# ML estimates (not simulated directly)

La0.5Bi0.5Al0.75Sc0.25O3/K0.5Ag0.5Nb0.75Sb0.25O3 on Sr0.5Ca0.5Zr0.75Ti0.25O3(001) by an ML model of a dielectric-dependent hybrid + spin-orbit coupling (remark: this method failed a lab check) → conduction-band edge of K0.5Ag0.5Nb0.75Sb0.25O3 above that of La0.5Bi0.5Al0.75Sc0.25O3 -1.4 eV
SrZrO3–BiYO3 heterointerface (substrate: BaHf0.75Ge0.25O3(001)) by an ML model of a dielectric-dependent hybrid + spin-orbit coupling (remark: this method failed a lab check) → conduction-band edge of BiYO3 above that of SrZrO3 -0.8 eV
KNbO3–LaGaxSc1−xO3 (x = 0.25) heterointerface (substrate: PrYO3(001)) by an ML model of a dielectric-dependent hybrid + spin-orbit coupling (remark: this method failed a lab check) → conduction-band edge of LaGa0.25Sc0.75O3 above that of KNbO3 3.3 eV
KSbO3–KNbO3 heterointerface (substrate: PbSn0.5Ti0.5O3(001)) by an ML model of a dielectric-dependent hybrid + spin-orbit coupling (remark: this method failed a lab check) → conduction-band edge of KNbO3 above that of KSbO3 1.8 eV